Properties predicted by machine learning for possibly hypothetical materials.

At the ML-r2SCAN+D3 level, a-Se$_{31}$Sb$_4$Te$_{65}$ (remark: a learned potential made the glass) shows a ΔE$_{form}$ of 0.08 eV/atom. According to ML-r2SCAN, amorphous 71.9SiO$_2$-13.8La$_2$O$_3$-6Al$_2$O$_3$-8.4TiO$_2$ (mol%) (remark: a learned potential made the glass) has a ΔE$_{form}$ of -3.15 eV/atom. According to ML-r2SCAN, a-Si$_{0.58}$La$_{0.25}$Sc$_{0.17}$O$_{1.069}$N$_{0.48}$ (remark: a learned potential made the glass) has a ΔE$_{form}$ of -2.65 eV/atom. According to ML-r2SCAN, a-Si$_{0.42}$Ta$_{0.41}$Al$_{0.17}$O$_{1.516}$N$_{0.403}$ (remark: a learned potential made the glass) has a ΔE$_{form}$ of -2.49 eV/atom. According to ML-r2SCAN+D3, a-Si$_{15}$Sb$_7$Te$_{49}$Se$_{29}$ (remark: a learned potential made the glass) has a ΔE$_{form}$ of -0.09 eV/atom. At the ML-r2SCAN level, a-Si$_{0.88}$Sc$_{0.12}$O$_{1.484}$N$_{0.304}$ (remark: a learned potential made the glass) shows a ΔE$_{form}$ of -2.61 eV/atom. According to ML-r2SCAN+D3, a-Sb$_{25}$Ge$_{16}$Si$_{18}$Te$_{33}$Se$_8$ (remark: a learned potential made the glass) has a ΔE$_{form}$ of 0.04 eV/atom. According to ML-r2SCAN+D3, a-As$_{29}$Se$_{13}$Ga$_9$S$_{49}$ (remark: a learned potential made the glass) has a ΔE$_{form}$ of -0.17 eV/atom. According to ML-r2SCAN+D3, a-Si$_{18}$Te$_{49}$Se$_{33}$ (remark: a learned potential made the glass) has a ΔE$_{form}$ of -0.10 eV/atom. At the ML-r2SCAN+D3 level, amorphous Sb30Ga8Si6Te56 (remark: a learned potential made the glass) shows a ΔE$_{form}$ of -0.04 eV/atom. At the ML-r2SCAN+D3 level, a-As$_{41}$Ga$_{13}$Se$_{39}$Te$_7$ (remark: a learned potential made the glass) shows a ΔE$_{form}$ of -0.14 eV/atom. At the ML-r2SCAN+D3 level, a-Sr$_{11}$Ge$_{14}$As$_9$Se$_{66}$ (remark: a learned potential made the glass) shows a ΔE$_{form}$ of -0.35 eV/atom. At the ML-r2SCAN level, a-Si$_{0.54}$Y$_{0.25}$La$_{0.21}$O$_{1.138}$N$_{0.421}$ (remark: a learned potential made the glass) shows a ΔE$_{form}$ of -2.80 eV/atom. According to ML-r2SCAN, a-Si$_{0.76}$Mg$_{0.19}$Ti$_{0.05}$O$_{1.316}$N$_{0.329}$ (remark: a learned potential made the glass) has a ΔE$_{form}$ of -2.50 eV/atom. According to ML-r2SCAN+D3, a-Ge$_{52}$Ga$_7$S$_{32}$Te$_9$ (remark: a learned potential made the glass) has a ΔE$_{form}$ of -0.12 eV/atom. At the ML-r2SCAN+D3 level, amorphous As42Ge9Ga13Te36 (remark: a learned potential made the glass) shows a ΔE$_{form}$ of -0.01 eV/atom.